formula; symmetry; system; functional; remark; result
Cu2CoGeO4; No. 33; -; ML-r²SCAN+U; without LO-TO splitting; top optical phonon 787 cm⁻¹
cubic CsPbCl3(100)/trigonal SrMg2N2(0001); -; -; ML-r²SCAN+rVV10 with HSE06 band edges; -; valence offset (film less substrate) -0.20 eV
Re2CoRu; No. 63; -; ML-r2SCAN; -; predicted band gap 0.00 eV
CaAlSbTe; P63mc; temperature: 300; ML-r²SCAN+rVV10; -; mean lattice thermal conductivity with one isotope of each element at 300 K by the Boltzmann equation in r2SCAN 5.3 W/(m K)
Sr31Se28S22Ge19 glass; -; -; ML-r²SCAN+rVV10; a learned potential made the glass; density 4.34 g/cm³
K2RbSrZnI3Cl4; No. 2; -; ML-r2SCAN; -; predicted band gap 4.20 eV
KPtGa6; No. 125; -; ML-r2SCAN; -; bulk modulus 57 GPa
WSe3O12; No. 6; temperature: 300; ML-r²SCAN+rVV10; -; mean lattice thermal conductivity with one isotope of each element at 300 K by the Boltzmann equation in r2SCAN 1.86 W/(m K)
In; No. 225; dilute Sn impurity; ML-r2SCAN; -; heat of solution from its element 0.40 eV
GaBiO4; P2/c; -; ML-r²SCANh; without LO-TO splitting; top optical phonon 699 cm⁻¹
Mg3HgBr8; Ccce; -; ML-r²SCAN+rVV10; -; bulk modulus 23.8 GPa
K2NaInBi2; No. 4; -; ML-r²SCAN+rVV10; -; bulk modulus 18.9 GPa
CsCo(SeO3)(SeO4); No. 166; -; ML-HSE06; -; electronic permittivity 2.86
RaMo4O8(LaO4)2; No. 121; native Mo interstitial, in the growth environment that most promotes this defect; ML-r²SCAN with HSE06 band edges; further charges may be stable; formation energy with Fermi level in mid gap 1.89 eV
cubic SrO(100)/rhombohedral Sb2TeSe2(0001); -; -; ML-r²SCAN+rVV10 with HSE06 band edges; -; valence offset (film less substrate) -0.35 eV
amorphous SiO2/HfO2 with an oxide layer of 75% P and 25% Pr; -; -; ML-r2SCAN; "a learned potential made the glass; this method failed a lab check; the HfO2 is largely crystalline"; threshold shift -0.513 V